These calculated values have been blurred a little, so none is exact

approximate hybrid DFT (HSE06) run on ordered Hf0.5Zr0.5O2 in Pc, Si-W pair (Si_Hf–W_Hf), alloy in an ordered configuration (remark: some electrons of Si_Hf–W_Hf(-3) may be the host's own; some electrons of Si_Hf–W_Hf(-6) may be the host's own; Si_Hf–W_Hf(-6) may not be converged; the host may rearrange around Si_Hf–W_Hf(-6)) finished: transition level ε(3-/6-) measured from the VBM = 5.36 eV
approximate DFT (r2SCAN) run on zinc-blende gallium arsenide in F-43m, Si_i migration, q=0 finished: ΔEm for 3D migration = 0.49 eV
approximate hybrid DFT (HSE06) run on zinc-blende gallium phosphide in F-43m, Mg-O pair (Mg_Ga–O_P) finished: association energy (positive means attraction) for neutral defects = 2.43 eV
approximate DFT (r2SCAN) run on SiC in P63mc, W migration by the interstitial mechanism, 4H, charge 0 finished: migration energy barrier Em parallel to the (0 0 1) plane = 2.86 eV
approximate DFT (r2SCAN) run on bcc tungsten in Im-3m, Si–vacancy pair moving on the W sublattice finished: ΔEm for 3D migration = 1.89 eV
approximate hybrid DFT (HSE06) run on cubic yttrium oxide, F-Hf pair (F_O–Hf_Y) finished: association energy (positive means attraction) for F_O¹⁻ + Hf_Y¹⁺ -> (F_O-Hf_Y)⁰ = 0.33 eV
approximate hybrid DFT (HSE06) run on theta-alumina, Mg-vacancy pair (Mg_Al–v_Al) (remark: Mg_Al–v_Al(+2) can rearrange into a lower defect; the host may rearrange around Mg_Al–v_Al(+2); Mg_Al–v_Al can rearrange into a lower defect; the host may rearrange around v_Al(+1)) finished: association energy (positive means attraction) for Mg_Al¹⁺ + v_Al¹⁺ -> (Mg_Al-v_Al)²⁺ = 1.15 eV
approximate hybrid DFT (HSE06) run on diamond cubic silicon, As-Pt pair (As_Si–Pt_Si) finished: acceptor ionization energy (0/1-) = 0.28 eV
approximate DFT (r2SCAN) run on zinc-blende cadmium telluride in F-43m, N_i migration, q=0, unpaired electrons: 1 (remark: The search reached its limit of time before it had tried every likely hop, so a lower path is likelier than usual) finished: ΔEm for 3D migration = 1.25 eV
approximate hybrid DFT (HSE06) run on 2H-MoS2 in P63/mmc, Cl on S's site next to interstitial H finished: transition level ε(2+/0) measured from the VBM = 0.79 eV
approximate DFT (r2SCAN) run on ordered crystalline IGZO in P2/m, As_i migration, q=+3 finished: energy barrier for migration along [0 1 0] = 1.45 eV
approximate hybrid DFT (HSE06) run on α-gallium nitride, Fe-H pair (Fe_Ga–H_i) finished: association energy (positive means attraction) for Fe_Ga⁰ + H_i¹⁺ -> (Fe_Ga-H_i)¹⁺ = 0.03 eV
approximate hybrid DFT (HSE06) run on m-zirconia, Nb-H pair (Nb_Zr–H_i) finished: transition level ε(2+/1+) measured from the VBM = 3.83 eV
approximate DFT (r2SCAN) run on diamond-cubic carbon in Fd-3m, Sn–vacancy pair moving on the C sublattice, q=-2 (remark: r2SCAN's barrier changed by -0.90 eV from the smaller supercell to the larger, so it may not be converged in the cell's size) finished: ΔEm for 3D migration = 9.77 eV
approximate hybrid DFT (HSE06) run on zinc-blende Si0.5Ge0.5, Sb-vacancy pair (Sb_Si–v_Si), alloy in an ordered configuration (remark: Sb_Si–v_Si(-1) can rearrange into a lower defect; Sb_Si–v_Si can rearrange into a lower defect) finished: association energy (positive means attraction) for EF = Ev + Eg/2 = 0.66 eV
approximate hybrid DFT (HSE06) run on β-Si3N4 in P63/m, Ge on Si's site next to interstitial H (remark: some electrons of Ge_Si–H_i(-3) may be the host's own) finished: transition level ε(1-/3-) measured down from the CBM = 0.31 eV